Ga2PdV in #123 was studied in ML-DFT-r2SCAN, where its plasma frequency ω_p equals 3.34 eV.
Within ML-DFT-r2SCAN, Pt3RhS6 in R3 is found to have a plasma frequency ω_p of 2.15 eV.